None of the values below was calculated or measured; each is a machine-learned estimate of what the named method would yield. Some random noise has been added.

Within ML-estimated DFT-r2SCAN, the minimum segregation energy (interface minus semiconductor interior, at the most favourable site) for an interstitial Ti atom at the buried interface of Hf$_{5}$Ge$_{3}$-covered Si(110) (remark: an idealized interface) comes to -2.2 eV.
For the (Au_{i} + H_{i}) complex in cubic yttrium oxide, the binding energy (positive if they attract) (between neutral defects) expected from ML-estimated DFT-HSE06 is 2.5 eV.
System: the F$_{\mathrm{Si}}$-Cu$_{\mathrm{i}}$ complex in diamond cubic Si; functional: ML-estimated DFT-HSE06; binding energy (positive if they attract) (between neutral defects): 2.0 eV.
In ML-estimated DFT-HSE06, the Eb (neutral defects, energy cost of separating the pair) associated with Si(O)–As(O) in rutile germanium oxide (P42/mnm) is about 0.6 eV.
ML-estimated r²SCAN+rVV10 puts the relaxed work of adhesion for the interface between Rh(111) and ZrSiO$_{4}$(100) containing 5.1e14 S atoms per square centimetre (remark: this method failed a lab check: a work of adhesion's change between two substrates) at 0.23 J m-2.
The table lists the ML-estimated r²SCAN+rVV10 interfacial work of separation for the interface between Ag(001) and Ta-terminated Ta$_{2}$B(001) containing a sheet density of 9.0e14 S atoms per cm² (remark: this method has passed no lab check, and failed one on pairs that react) as about 0.98 J m-2.
For Pt(001) on Li$_{2}$O(110) with Cl impurities at 1.0e15 cm⁻² trapped beneath the film (remark: not checked against measurements), the relaxed separation work at the ML-estimated DFT-r2SCAN level of theory is 0.37 J m-2.
If you need the binding energy (energy released on pairing) for neutral pair from neutral constituents for Ru on Si's site next to Ru on Si's site in zinc-blende SiGe (F-43m, an ordered alloy), ML-estimated DFT-HSE06 gives 0.2 eV.
Applied to a pair made of the H interstitial and the Al interstitial in rutile TiO2 (P42/mnm), ML-estimated DFT-HSE06 gives the pair binding energy (neutral pair from neutral constituents, positive means attraction) as about 0.1 eV.
The ML-estimated DFT-r2SCAN data give the interfacial dopant segregation energy for a single Sb atom replacing Si at the buried interface of Sc$_{5}$Si$_{3}$-covered SiGe(001) (remark: an idealized interface) as -0.8 eV.
Next is a pair made of a hafnium substitutional on gallium and a bismuth substitutional on indium in InGaZnO4 (IGZO) (P2/m, #10, chemically ordered alloy), where ML-estimated DFT-HSE06 puts the association energy for neutral pair from neutral constituents (positive means attraction) at 0.6 eV.
[ML-estimated DFT-HSE06] The complex binding energy (energy cost of separating the pair) for neutral defects for a defect pair of a Pt interstitial and a Sc interstitial in 2H-tungsten diselenide is about 0.8 eV.
For the impurity-modified work of separation of V(110) in contact with Y$_{2}$O$_{3}$(110) across an interface containing O at a dose of 1.4e15 cm^-2 (remark: not checked against measurements), ML-estimated DFT-r2SCAN yields 1.2 J m-2.
In ML-estimated DFT-r2SCAN, the solute segregation energy (energy with the dopant at its preferred interface site less that with it in the semiconductor) associated with an interface between CoSi$_{2}$ and SiGe(001) containing the Ti interstitial (remark: an idealized interface) is -3.3 eV.
ML-estimated DFT-HSE06 predicts the E_bind (positive if bound) for neutral pair from neutral constituents for a tin substitutional adjacent to a sulfur substitutional in diamond cubic Si to be 0.8 eV.
Entry for the SiO$_{2}$/Si(001) heterointerface hosting interstitial Au (remark: an idealized interface; a learned potential made the glass): ML-estimated DFT-r2SCAN segregation energy per dopant atom = -0.59 eV.
The ML-estimated DFT-r2SCAN result for the minimum segregation energy (interface minus semiconductor interior, at the most favourable site) of P occupying one Si site located at the SiGe(110)/IrGe boundary (remark: an idealized interface) is -1.3 eV.
The ML-estimated DFT-r2SCAN prediction for the segregation energy (best interface site versus semiconductor bulk, negative values favour pile-up) of an extra Ta atom between lattice sites at the interface between HfIr$_{3}$ (relaxed from COD 1522740) and Si(001) (remark: an idealized interface) is about -3.32 eV.
